Estimated by a model fitted to DFT

ML-r2SCAN+rVV10 run on Pm-3m ThRh3(110) with a Fm-3m YSb(100) overlayer finished: ideal work of separation = 2.9 J/m²
ML-r2SCAN+rVV10 run on Fm-3m DyH2(111) with a P63/mmc Ru(10-11) overlayer finished: ideal work of separation = 3.2 J/m²
ML-r2SCAN+rVV10 run on P63/mmc CaIn2P2(0001) with a F-43m BN(110) overlayer finished: ideal work of separation = 1 J/m²
ML-r2SCAN+rVV10 run on I41/amd CaCrO4(110) with a Pmc21 AlInN2(010) [wurtzite (10-10)] overlayer finished: ideal work of separation = 0.9 J/m²
ML-r2SCAN+rVV10 run on R-3m RbSmS2(11-20) with a Fm-3m Pt(100) overlayer (remark: this method failed a lab check: work of separation) finished: ideal work of separation = 1.8 J/m²
ML-r2SCAN+rVV10 run on P-3m1 Ta2C(0001) on P63/mmc Tb(0001) finished: ideal work of separation = 3.4 J/m²
ML-r2SCAN+rVV10 run on P4/mmm CoPt(100) on Fd-3m LuRh2(111) finished: ideal work of separation = 4 J/m²
ML-r2SCAN+rVV10 run on Fd-3m YPt2(100) with a Pnma IrGe(001) overlayer finished: ideal work of separation = 3.4 J/m²
ML-r2SCAN+rVV10 run on Fm-3m SrCl2(111) with a F-43m BN(100) overlayer finished: ideal work of separation = 0.3 J/m²
ML-r2SCAN+rVV10 run on P-3m1 MgI2(0001) with a F-43m CdS(111)A overlayer finished: ideal work of separation = 0.3 J/m²
ML-r2SCAN+rVV10 run on Fd-3m HfMo2(100) with a C2/m Ta2Te3(20-1) overlayer finished: ideal work of separation = 1.8 J/m²
ML-r2SCAN+rVV10 run on P63mc MgTe(10-10) with a P-3c1 Mg4Nb2O9(0001) overlayer finished: ideal work of separation = 0.8 J/m²